Estimates, from a fitted model

# ML-estimated bandgap [electron volts]; ML-estimated elastic modulus E [GPa]; ML-estimated ΔH_f [eV/atom]
tantalum cobalt selenide TaCoSe3 0.29, 66, -0.68
lithium sodium terbium oxide Li0.02Na0.98TbO2 5.44, 137, -3.1
FeLaOS2 1.22, 98, -2.0
S8Cr5Ag 1.14, 87, -0.8
Ga0.05Al0.95Sb 1.58, 75, -0.26
calcium aluminum neodymium oxide CaAlNd3O7 5.40, 180, -3.6
rubidium zirconium selenide Rb4Zr3Se15 1.82, 31.4, -1.1
Al0.9B0.1As 2.01, 110, -0.50
Rb2TiCl5.76Br0.24 2.29, 20.4, -2.0
Pt2NaCu3S5 0.78, 66, -0.47
Cs2WO0.55Cl5.45 1.25, 18.3, -1.8
Na4S4Ti 2.70, 31.0, -1.4
Cs3Ta2AsTe11 (Cc) 0.74, 20.2, -0.57
cadmium magnesium gallium sulfide Cd0.96Mg0.04Ga2S4 3.46, 61, -0.9
orthorhombic CCeS3 (No. 33) 2.34, 56, -1.2
Ca3Sc2(PO4)4 5.96, 134, -3.2